trigonal ZnGeSeO6 in #163
functional: ML-r2SCAN + spin-orbit coupling
k-linear spin-splitting coefficient of the valence band: 0.0000 eV Å

monoclinic Na2Sr3ZrRhF16 in #10
functional: ML-r2SCAN + spin-orbit coupling
k-linear spin-splitting coefficient of the valence band: 0.0000 eV Å

rhombohedral MgI2 in #166
functional: ML-r2SCAN + spin-orbit coupling
k-linear spin-splitting coefficient of the valence band: 0.0000 eV Å

triclinic Cs6RbCl5F2 in #2
functional: ML-r2SCAN + spin-orbit coupling
k-linear spin-splitting coefficient of the valence band: 0.0000 eV Å

orthorhombic AlHSe in #58
functional: ML-r2SCAN + spin-orbit coupling
k-linear spin-splitting coefficient of the valence band: 0.0000 eV Å

orthorhombic Ba4GeO5 in #71
functional: ML-r2SCAN + spin-orbit coupling
k-linear spin-splitting coefficient of the valence band: 0.0000 eV Å

cubic In2Pb2O7 in #227
functional: ML-r2SCAN + spin-orbit coupling
k-linear spin-splitting coefficient of the valence band: 0.0000 eV Å

monoclinic C5H4NO3HfPb in #14
functional: ML-r2SCAN + spin-orbit coupling
k-linear spin-splitting coefficient of the valence band: 0.0000 eV Å